Estimates for ideal, clean interfaces

When Fm-3m LaS(100) on Pm-3m VTc(100) is calculated with ML-predicted r2SCAN+rVV10, the work of separation is 2.5 J m⁻².

We ran ML-predicted r2SCAN+rVV10 on Sc₂C(011̄1) on LaMg(100) and found that its work of separation is 1.5 J m⁻².

When CoGa₃(111) on ZrB₂(101̄1) is calculated with ML-predicted r2SCAN+rVV10, the work of separation is 2.7 J m⁻².

We ran ML-predicted r2SCAN+rVV10 on Pnma SrRuO3(010) on Amm2 BaTiO3(010) (remark: this method failed a lab check: work of separation) and found that its work of separation is 1.8 J m⁻².

When Pt(111) on ScBO₃(101̄4) is calculated with ML-predicted r2SCAN+rVV10 (remark: this method failed a lab check: work of separation), the work of separation is 0.9 J m⁻².

We ran ML-predicted r2SCAN+rVV10 on P6/mmm ThNi2(0001) on P4/mmm NbIr(100) and found that its work of separation is 4.8 J m⁻².

We ran ML-predicted r2SCAN+rVV10 on P-3m1 PdTe2(0001) on P21/m Ir4Si5(100) and found that its work of separation is 1.3 J m⁻².

We ran ML-predicted r2SCAN+rVV10 on BeS(110) on BaBiO₃(101̄) and found that its work of separation is 1.6 J m⁻².

When Pd₄Se(100) on Zr₃Si(100) is calculated with ML-predicted r2SCAN+rVV10, the work of separation is 4.9 J m⁻².

We ran ML-predicted r2SCAN+rVV10 on V(100) on ScSe(100) and found that its work of separation is 1.9 J m⁻².

We ran ML-predicted r2SCAN+rVV10 on In(110) on TiSi₂(021) (Cmcm) and found that its work of separation is 1.4 J m⁻².

We ran ML-predicted r2SCAN+rVV10 on Ti-terminated Ti₂GaC(0001) with a Sb(0001) overlayer (remark: this method has passed no lab check, and failed one on pairs that react) and found that its work of separation is 2.2 J m⁻².

When HfSiS(001) on LaBi(100) is calculated with ML-predicted r2SCAN+rVV10, the work of separation is 0.5 J m⁻².

We ran ML-predicted r2SCAN+rVV10 on NiFe₂O₄(100) [spinel (110)] on Rb₂Se(110) and found that its work of separation is 1.1 J m⁻².

When Fm-3m HfC(100) on Pm-3m MgAg(100) is calculated with ML-predicted r2SCAN+rVV10, the work of separation is 2.6 J m⁻².

When wurtzite CuI(101̄0) on Sc₂Te₃(001) is calculated with ML-predicted r2SCAN+rVV10, the work of separation is 0.3 J m⁻².

When Pm-3m YbPd(111) on Pnma IrSi(010) is calculated with ML-predicted r2SCAN+rVV10, the work of separation is 3.3 J m⁻².

When Cmcm ZrTe5(010) on Im-3m Nb(111) is calculated with ML-predicted r2SCAN+rVV10, the work of separation is 2.2 J m⁻².

When NbB₂(101̄1) on Ti₃B₄(001) is calculated with ML-predicted r2SCAN+rVV10, the work of separation is 3.7 J m⁻².

When Mo₂N(001) with a Ta(110) overlayer is calculated with ML-predicted r2SCAN+rVV10 (remark: this method has passed no lab check, and failed one on pairs that react), the work of separation is 4.5 J m⁻².

We ran ML-predicted r2SCAN+rVV10 on Y₅Si₃(101̄0) on Mn₂Au(001) and found that its work of separation is 2.8 J m⁻².

When P4/mmm FeNi(001) on R-3m KNdS2(0001) is calculated with ML-predicted r2SCAN+rVV10 (remark: this method failed a lab check: work of separation), the work of separation is 0.4 J m⁻².

When PtIn₂(111) on TaB₂(0001) is calculated with ML-predicted r2SCAN+rVV10, the work of separation is 2.8 J m⁻².

We ran ML-predicted r2SCAN+rVV10 on P-3m1 MgBr2(0001) on Pnnm CaCl2(110) and found that its work of separation is 0.1 J m⁻².